At the ML-r2SCAN level, crystalline Ta3NbN4 deposited on Al2O3 (remark: a learned potential made the glass) shows a unrelaxed work of separation of 1.0 J/m².

At the ML-r2SCAN level, ZnIr on amorphous ZrO2 (remark: a learned potential made the glass) shows a unrelaxed work of separation of 1.4 J/m².

According to ML-r2SCAN, CoPt deposited on ZrO2, interfacial oxygen 7 nm⁻² (remark: a learned potential made the glass) has a unrelaxed work of separation of 2.5 J/m².

At the ML-r2SCAN level, CaNi deposited on ZrO2 (remark: a learned potential made the glass) shows a unrelaxed work of separation of 2.8 J/m².

At the ML-r2SCAN level, crystalline RuPdC2 deposited on HfSiO4 (remark: a learned potential made the glass) shows a unrelaxed work of separation of 0.9 J/m².

According to ML-r2SCAN, Zr3Ca deposited on HfO2 (remark: a learned potential made the glass) has a unrelaxed work of separation of 3.0 J/m².

According to ML-r2SCAN, crystalline HfTlN2 deposited on Al2O3, interfacial oxygen 7 nm⁻² (remark: a learned potential made the glass) has a unrelaxed work of separation of 2.7 J/m².

According to ML-r2SCAN, crystalline Ru3Ir deposited on ZrO2, interfacial oxygen 4.5 nm⁻² (remark: a learned potential made the glass) has a unrelaxed work of separation of 1.9 J/m².

According to ML-r2SCAN, ZnPd deposited on ZrO2 (remark: a learned potential made the glass) has a unrelaxed work of separation of 1.0 J/m².

At the ML-r2SCAN level, InMo deposited on HfSiO4 (remark: a learned potential made the glass) shows a unrelaxed work of separation of 0.3 J/m².

According to ML-r2SCAN, Tc3Mo deposited on Al2O3 (remark: a learned potential made the glass) has a unrelaxed work of separation of 2.2 J/m².

At the ML-r2SCAN level, Zn3Bi deposited on Al2O3 (remark: a learned potential made the glass) shows a unrelaxed work of separation of 0.5 J/m².

At the ML-r2SCAN level, Ti3Mo deposited on Al2O3 (remark: a learned potential made the glass) shows a unrelaxed work of separation of 3.7 J/m².

At the ML-r2SCAN level, Au3Re deposited on ZrO2 (remark: a learned potential made the glass) shows a unrelaxed work of separation of 0.7 J/m².

According to ML-r2SCAN, Y3Os deposited on HfO2 (remark: a learned potential made the glass) has a unrelaxed work of separation of 3.3 J/m².

According to ML-r2SCAN, MgPb deposited on SiO2 (remark: a learned potential made the glass) has a unrelaxed work of separation of 0.5 J/m².

According to ML-r2SCAN, OsW deposited on ZrO2 (remark: a learned potential made the glass) has a unrelaxed work of separation of 3.0 J/m².

According to ML-r2SCAN, crystalline Pt3ZrC4 deposited on ZrO2, interfacial oxygen 4.5 nm⁻² (remark: a learned potential made the glass) has a unrelaxed work of separation of 3.4 J/m².

At the ML-r2SCAN level, LaTa deposited on ZrO2 (remark: a learned potential made the glass) shows a unrelaxed work of separation of 3.4 J/m².

According to ML-r2SCAN, Co3Cr deposited on ZrO2 (remark: a learned potential made the glass) has a unrelaxed work of separation of 2.3 J/m².

At the ML-r2SCAN level, Sn3Lu deposited on ZrO2, interfacial oxygen 2 nm⁻² (remark: a learned potential made the glass) shows a unrelaxed work of separation of 2.8 J/m².

According to ML-r2SCAN, Sb3Pt on amorphous ZrO2 with 2 O/nm² between them (remark: a learned potential made the glass) has a unrelaxed work of separation of 1.3 J/m².

At the ML-r2SCAN level, crystalline OsW deposited on SiO2 (remark: a learned potential made the glass) shows a unrelaxed work of separation of 1.5 J/m².

According to ML-r2SCAN, crystalline Mo3TiC4 deposited on HfO2 (remark: a learned potential made the glass) has a unrelaxed work of separation of 1.3 J/m².